These calculated values have been blurred a little, so none is exact.

Result for Al on Hf's site next to interstitial H in HfO2 (Pca21), approximate HSE06 hybrid DFT level, trap level E_t − E_v (0/2-): 4.1 eV.
The approximate HSE06 hybrid DFT trap level E_t − E_v (+/-) for the (Va(O) + N(O)) complex in IGZO (InGaZnO4) (#10, chemically ordered alloy) is about 3.16 eV.
This section concerns a vacancy of Mo next to interstitial H in 2H-MoS2 (P63/mmc) (remark: v_Mo–H_i(-3) may not be converged), whose trap level E_t − E_v (2-/3-) in approximate HSE06 hybrid DFT is about 1.45 eV.
Within the approximate HSE06 hybrid DFT approximation, the trap level E_t − E_v (-/2-) for the (Ca(Zr) + C(O)) complex in baddeleyite (zirconium oxide) takes the value 4.6 eV.
Note on the (Va(O) + C(Si)) complex in α-quartz silicon dioxide (remark: C_Si–v_O(0) may not be converged; C_Si–v_O(0) has rearranged away from the named sites): trap level E_t − E_v (0/-) with approximate PBE0 is about 7.45 eV.
Density functional theory with approximate r2SCAN meta-GGA puts the trap level E_t − E_v (+/-) for the (O(i) + H(i)) complex in m-hafnium dioxide at 0.76 eV.
Our approximate HSE06 hybrid DFT estimate of the trap level E_t − E_v (+/0) for the (Si(Zr) + Si(Zr)) complex in monoclinic zirconium oxide (#14) is about 0.45 eV.
For reference, the approximate PBE0 trap level E_t − E_v (+/0) for the (H(i) + Na(Ca)) complex in fluorite calcium fluoride is 1.51 eV.
The approximate r2SCAN meta-GGA functional places the trap level E_t − E_v (4+/3+) for the (C(N) + C(N)) complex in w-aluminum nitride (remark: C_N–C_N(+4) may not be converged; C_N–C_N(+3) may not be converged) at 0.64 eV.
Estimated trap level E_t − E_v (0/-) for the (C(Si) + C(Si)) complex in diamond cubic silicon (approximate HSE06 hybrid DFT): 1.0 eV.
The approximate r2SCAN meta-GGA data give the trap level E_t − E_v (0/-) for a vacancy of O next to interstitial H in monoclinic ZrO2 (P21/c) (remark: the atom fills the vacancy) as about 4.01 eV.
